- MnO2 (C2/c), (10-1) surface: ML-r2SCAN+rVV10 surface energy γ 1.32 J/m2
- PaSe2 (100) (P21/m, monoclinic): ML-vdW-DF3-opt2 surface energy γ 0.66 J/m2
- NbScO4 (111) (Pbcn, orthorhombic): ML-r2SCAN surface energy γ 1.12 J/m2
- Sn3GePt5 (01-13) (P3m1, trigonal): ML-r2SCAN surface energy γ 1.04 J/m2
- ZrBaF6 (11-20) (R-3m, rhombohedral): ML-r2SCAN surface energy γ 0.32 J/m2
- Ca7Al13 (P-3m1), (0001) surface: ML-r2SCAN surface energy γ 0.80 J/m2
- V16CoO4 (Pbca), (021) surface: ML-r2SCAN surface energy γ 2.58 J/m2
- Tb2GeI2 (R-3m), (0001) surface: ML-r2SCAN+D4 surface energy γ 0.08 J/m2